The numbers that follow are not calculations or measurements: all are machine-learned estimates of what the specified method would give. Some random noise has been added.

ML-estimated r2SCAN film-substrate work of separation (including relaxation, with the impurity remaining on the surface where it is more stable) for Ca(111) deposited over C at an areal density of 5.0 nm^-2 on TiN(110) (rock salt structure) (remark: not checked against measurements): about 2.5 J/m2.
ML-estimated r2SCAN predicts the relaxed adhesion energy (work per area to split the interface, minimized over which surface keeps the impurity) for Cu(001) on C-ended tungsten carbide-type WC(0001) with an amount of O equivalent to 1/2 ML where the two meet (remark: not checked against measurements) to be 2.1 J/m².
The ML-estimated HSE06 value of the neutral-pair binding energy for bulk hexagonal BN with the Ga-on-B substitution sitting right next to Br substituting for N is about 4.4 eV.
In ML-estimated r2SCAN+rVV10, the impurity-modified work of separation associated with the Au(111)-on-TaSi2(11-21) (C40 structure) interface carrying C at a dose of 1.1e15 cm^-2 (remark: this method has passed no lab check, and failed one on pairs that react) is 1.0 J/m².
At the ML-estimated r2SCAN level, the best-site segregation energy (interface minus semiconductor interior) for an interstitial Zr atom at the interface of CaGe on Si(001) (remark: an idealized interface) is -1.2 eV.
For the LaGe (relaxed from COD 7222537)/Si(110) interface with In at a site normally held by Si (remark: an idealized interface), ML-estimated r2SCAN gives the segregation energy per atom (most stable interface position minus a position inside the semiconductor) as -1.39 eV.
For a system consisting of the Hf-on-W substitution and substitutional O on the Se site side by side in bulk 2H-WSe2, the ML-estimated HSE06 binding energy (separated minus paired, all defects neutral) is 0.65 eV.
Note on an interstitial Zr atom attached to a vacant site bordered by two S in substitutional positions in silicon: capture energy (drop in energy on adding one neutral interstitial to the neutral cluster) with ML-estimated HSE06 is 2.58 eV.
In this work, the trap binding energy (last interstitial only, all species neutral, positive if trapped) for the S_i defect attached to the vacancy-centred Te3V cluster in silicon at the ML-estimated HSE06 level is about 1.52 eV.
For zinc-blende ZnTe with O occupying one Te site sitting right next to Br substituting for Te, ML-estimated HSE06 gives the pairing energy (isolated neutral defects minus neutral pair, positive if bound) as about 0.48 eV.
